According to ML-r2SCAN meta-GGA, Cu3Ag2Bi3Pt (Ima2) has a smallest principal Drude plasma energy ħω_p of 3.87 eV.

At the ML-r2SCAN+rVV10 level, C5H10GaO6 (P21) shows a bulk modulus (K) of 17 GPa.

At the ML-r2SCAN meta-GGA level, BaCoP (Cmce) shows an elastic constant C44 of 31.7 GPa.

According to ML-r2SCAN meta-GGA, Sc3Zn13 (Amm2) has a reflectance at 650 nm of 64.3 %.

According to ML-r2SCAN meta-GGA, Ti10Ga3Cu7Ru8 (P4/mmm) has a largest magnetic moment from the spin density integrated over an atomic sphere of 0.40 μB.

According to ML-r2SCAN+rVV10, AgBiAl4Te8 (C2) has a Pugh's ductility index (B/G) of 2.02.

According to ML-r2SCAN meta-GGA, Sr4Pb5Ge2 (P2/m) has a ρλ of 26.5 ×10⁻¹⁶ Ω m².

According to ML-r2SCAN meta-GGA, CaPtAs (P-6m2) has a DOS(E_F) (with SOC) of 0.424 per eV per atom.